crystal & functional & ρ [g cm⁻³] \\
\hline
amorphous Y53Ga36Ti11 oxide & an ML model of a learned potential & 4.77 \\
melt-quenched amorphous Ta-Si-Ti-O (cation ratio Ta:Si:Ti = 60:35:5) & an ML model of a learned potential & 4.98 \\
melt-quenched amorphous Si$_{18}$Al$_{15.6}$Sr$_{6.4}$O$_{47.9}$N$_{12}$ & an ML model of a learned potential & 3.03 \\
amorphous S65Ta35 oxynitride with 20% N & an ML model of a learned potential & 4.55 \\
amorphous Ge29Al12Se47Te12 & an ML model of a learned potential & 4.46 \\
melt-quenched amorphous Al-La-Si-Ti-O (cation ratio Al:La:Si:Ti = 54:29:9:8) & an ML model of a learned potential & 4.10 \\
melt-quenched amorphous Al$_{26.7}$Si$_{12}$O$_{55.8}$N$_{5.5}$ & an ML model of a learned potential & 2.76 \\
melt-quenched amorphous Al-Ta-La-Si-O (cation ratio Al:Ta:La:Si = 38:35:22:5) & an ML model of a learned potential & 5.77 \\
melt-quenched amorphous (Ge$_{0.8}$Ti$_{0.2}$)O$_{2}$ & an ML model of a learned potential & 3.30 \\
melt-quenched amorphous Se-Al-S-Sb (32 at.% Al, 15 at.% S and 14 at.% Sb, balance Se) & an ML model of a learned potential & 3.90 \\
melt-quenched amorphous S-Sb-Se-Ga (19 at.% Sb, 15 at.% Se and 9 at.% Ga, balance S) & an ML model of a learned potential & 3.76 \\
melt-quenched amorphous Te-Ga-Si-Ge (24 at.% Ga, 12 at.% Si and 6 at.% Ge, balance Te) & an ML model of a learned potential & 4.81 \\
melt-quenched amorphous Si$_{33.5}$Ti$_{2.3}$Mg$_{2.3}$O$_{37.7}$N$_{24.1}$ & an ML model of a learned potential & 2.68 \\
amorphous La39Si37Mg24 oxide & an ML model of a learned potential & 4.42 \\
melt-quenched amorphous Se-S-Ga-Ge-Sb (26 at.% S, 19 at.% Ga, 12 at.% Ge and 9 at.% Sb, balance Se) & an ML model of a learned potential & 4.25 \\
melt-quenched amorphous Sc$_{20.7}$Si$_{9.8}$La$_{8.6}$O$_{55.4}$N$_{5.5}$ & an ML model of a learned potential & 4.26 \\
melt-quenched amorphous Se-Sb (41 at.% Sb, balance Se) & an ML model of a learned potential & 5.20 \\
amorphous Sr45Si38Al17 oxide & an ML model of a learned potential & 3.50 \\
melt-quenched amorphous Se-As-Si (17 at.% As and 3 at.% Si, balance Se) & an ML model of a learned potential & 4.07 \\
amorphous As37Se42S21 & an ML model of a learned potential & 3.82 \\
melt-quenched amorphous Si-Se-Ge (39 at.% Se and 19 at.% Ge, balance Si) & an ML model of a learned potential & 3.72 \\
amorphous Si72Tc28 oxynitride with 9% N & an ML model of a learned potential & 2.84 \\
a-Si$_{0.65}$Sc$_{0.35}$O$_{1.153}$N$_{0.448}$ & an ML model of a learned potential & 2.97 \\
amorphous Ge38Te43S19 & an ML model of a learned potential & 4.70 \\